Predictions of a model fitted to DFT for possibly hypothetical materials (not calculations):

With ML-r²SCAN+rVV10, we obtain for TlErP₂Te₆ (P2₁) a minimum phonon thermal conductivity of 0.30 W/m·K.
With ML-r2SCAN meta-GGA, we obtain for SrAl₂SiO₆ (Cc) a Debye temperature T_D of 602 K.
Calculations on GeS₂F₁₂ (Pnnm) (at T = 300 K) with ML-r²SCAN+rVV10 yield a frequency at which the normalised accumulated lattice thermal conductivity reaches 50% of 38 1/cm.
With ML-r2SCAN meta-GGA, we obtain for Mg₂In₂O₅ (Pbcn) a net magnetization of 0.00 μ_B/atom.